Estimates, from a fitted model

For each compound: ML-estimated linear expansion coefficient [×10⁻⁶ K⁻¹]; ML-estimated atomic volume Ω [Å³]
Cl2Ta is 18.5 22.1
Ni2Ga2Cd2Se4O19 is 11.1 12.71
Pm-3m Al1.036Ni0.8244Co0.0916Pt0.046 is 12.8 12.47
TiCsPO5 is 9.3 14.70
Fd-3m Sr2Na2O7 is 25.6 14.18
VFeMn2O6 is 8.5 11.57
Cs(OsS3)2 is 14.9 22.4
Nb0.99Ta0.01N is 6.2 10.48